* NNa4Mg2(BO3)F2 (R3): ML-r2SCAN+rVV10 me* 0.49 m0
* SnTeS4 (P2/c): ML-r2SCAN+rVV10 me* 0.44 m0
* NaGaAsH (P63mc): ML-DFT-r2SCAN me* 0.149 m0
* CsLu2F7 (Cmmm): ML-DFT-r2SCAN me* 0.55 m0
* Cs2CdZn5O7 (P2_1/m): ML-r2SCAN+rVV10 me* 0.29 m0
* C9H14CdKN3O10 (P-1): ML-r2SCAN+rVV10 me* 11.5 m0
* Zn3Cd6CoS10 (I4/m): ML-r2SCAN+rVV10 me* 1.02 m0
* C16H6O8Sr2 (C2/c): ML-r2SCAN+rVV10 me* 4.6 m0
* CrCd2Ga3F18 (Amm2): ML-r2SCAN+U me* 15.8 m0
* Ge3Mo2PbO12 (P-4): ML-r2SCAN+U me* 7.2 m0
* CsK3Sn2Cl8 (P1): ML-r2SCAN+rVV10 me* 1.21 m0
* BaMg(O2)2 (P4/mmm): ML-HSE06 with spin-orbit coupling where it matters, over all directions me* 0.69 m0
* Rb3HgZn2F9 (P-3m1): ML-DFT-r2SCAN me* 0.51 m0
* NaBiNiTeO6 (P2_1): ML-DFT-r2SCAN me* 1.27 m0
* Mg7Pa14ZnSiS42O3 (P21/c): ML-DFT-r2SCAN me* 18.4 m0
* B3H6ClN3 (P2_1/c): ML-r2SCAN+rVV10 me* 3.2 m0